Neural-network predictions for materials that may not exist (not simulated directly)

cubic zinc metaarsenite(100) surface (No. 227), from the bulk band edges; ML-hybrid DFT (HSE06); ionization potential: 6.65 eV
rhombohedral Y$_6$TeO$_{12}$ (No. 148), Zn-on-Te substitution; ML-DD-RSH-CAM (remark: further charges may be stable); transition level above valence band (+1/0): 1.74 eV
LaAgF4 (P4/mmm); ML-DFT (r2SCAN); hole mass: 11.8 m_e
Mn4Rh3Ni (I4/mmm); ML-DFT (r2SCAN); predicted band gap: 0.00 eV
β-Ga$_2$O$_3$/β-Al$_{1.5}$In$_{0.5}$O$_3$, (−201) orientation, at the in-plane lattice constant of β-Al$_{0.5}$Ga$_{1.5}$O$_3$; an ML model of a dielectric-dependent hybrid with spin–orbit coupling (remark: this method failed a lab check); hole barrier from the first layer into the second: 0.01 eV
La2(SeO3)3 (Pnma); ML-DFT (r2SCAN); bulk modulus: 57 GPa
cubic Mg-Cu compound MgCu$_3$ (No. 221); ML-DFT (r2SCAN); predicted band gap: 0.00 eV
cubic SiSb$_3$ (No. 229); ML-r²SCAN+rVV10; formation energy: 0.24 eV/atom
Sr2MgCu4Al3 (P-4m2); ML-DFT (r2SCAN); plasma frequency: 5.02 eV
FeBe3H4 (P-43m); ML-DFT (r2SCAN); formation energy: 0.04 eV/atom
trigonal AlGeSe$_3$ (No. 162); ML-r²SCAN+rVV10; bulk modulus: 34.7 GPa
RbK2Ca3H9 (R-3m); ML-DFT (r2SCAN); hole mass: 2.14 m_e
cubic V$_3$C (vanadium carbide) (No. 223), vanadium vacancy ($\mathrm{v_{V}}$) diffusion, path: the easiest; ML-r²SCAN on a learned potential's paths; migration barrier: 0.96 eV
trigonal BaCa(SeO$_4$)$_2$ (No. 150); ML-r²SCAN+U; electron effective mass: 0.59 m_e
amorphous Al$_{0.7}$La$_{0.3}$O$_{0.91}$N$_{0.39}$/4H-SiC interface; ML-r²SCAN with hybrid band edges (remark: a learned potential made the glass; this method failed a lab check); electron barrier: 0.56 eV
ScMo4 (C2/m); ML-DFT (r2SCAN); plasma frequency: 4.72 eV